Surrogate-model predictions

diamond-cubic Ge, one Ti atom in place of a host Ge atom as a nearest neighbour of the F_i defect by ML-predicted HSE06 (remark: shallow levels aren't counted) → transition level below conduction band (+1/-1) 0.56 eV
θ-Al2O3, V_Al defect paired with a single Sn atom replacing Al at nearest-neighbour distance by ML-estimated HSE06 (remark: shallow levels aren't counted) → (0/-1) level measured from the valence band maximum 1.38 eV
zinc-blende CdTe, S substituting for Te in the first coordination shell of As on the Te sublattice by ML-estimated HSE06 (remark: shallow levels aren't counted) → +1/-1 thermodynamic level (from VBM) 0.27 eV
crystalline InGaZnO4, with Ga and Zn ordered in rows, sulfur atom occupying an oxygen site next to silicon at a gallium site by ML-HSE06 → binding energy in the neutral charge state -0.19 eV
diamond, O on C's site next to interstitial Fe by ML-HSE06 → reaction energy gain for O_C(0) + Fe_i(+1) → O_C–Fe_i(+1) 2.99 eV
cubic ZnSe, Cd_Zn-Mn_i pair by ML-predicted HSE06 → pair binding energy for a Fermi level at mid-gap 0.22 eV
α-quartz SiO2, complex of Sn at a Si site and a K_i interstitial by surrogate HSE06 → reaction energy gain for Sn_Si(0) + K_i(+1) → Sn_Si–K_i(+1) 0.22 eV
polar orthorhombic HfO2, complex of substitutional W on the Hf sublattice and an Y_Hf substitution by ML-estimated HSE06 → reaction energy gain for W_Hf(-4) + Y_Hf(-1) → W_Hf–Y_Hf(-5) -0.35 eV
sinoite (Si2N2O), complex of an extra Be atom between lattice sites and the O monovacancy at nearest-neighbour separation by surrogate HSE06 → binding energy (attraction positive) for v_O(-1) + Be_i(0) → v_O–Be_i(-1) 1.96 eV
4H-SiC (P63mc), Au on Si's site next to N on C's site by surrogate HSE06 → defect-pair binding energy for Au_Si(-1) + N_C(+1) → Au_Si–N_C(0) 1.45 eV
zincite (ZnO), Be_Zn-Ga_O pair by surrogate HSE06 (remark: shallow levels aren't counted) → thermodynamic +1/-1 level above the valence band 1.98 eV
BeO (P63mc), Mo migration by the interstitial mechanism, wurtzite, charge 0 by surrogate HSE06 → migration barrier 1.52 eV